ML estimates (not first-principles results):

- Ca4TeS3 (space group P2/c), at 300 K: ML-r²SCAN frequency ω at which the normalized cumulative κL reaches 50% 52 cm-1
- GeVO₄ (space group Cmmm), calculated at 300 K: ML-r²SCAN+U frequency ω at which the normalized cumulative κL reaches 50% 132 cm-1